Estimates, from a fitted model

For each compound: ML-estimated atomic volume Ω [Å³]; ML-estimated bulk modulus [GPa]; ML-estimated shear modulus [GPa]
V4Ba3Ir3O19 | 14.39 73 32.3
La4Co2InGe4 | 22.9 75 40.0
SrSiBiO4F (No. 54) | 13.62 95 49.1
C6H6MnN2ORb2 | 13.41 19.9 9.1
EuDy3B12W3 | 11.49 205 158
TcH3I2F2O2 | 17.74 12.3 6.8
AsH6AuC2Se2Te2 | 17.65 13.3 7.0
Na5SiO4(OH) | 12.34 50.1 26.2
YCr0.7Fe0.3O3 | 11.15 189 91
Li6Al2Fe2GeS11 | 18.72 51 23.6
LaIrS4 | 20.3 85 40.1
CsNb6Cl11 (No. 182) | 24.1 26.2 14.7
PdGa2Te3Br | 28.8 25.1 14.8
Hf6FeSi2 | 18.68 137 82
Li3CO | 9.51 53 41.0
In2Nb2Te7 | 29.4 30.9 17.8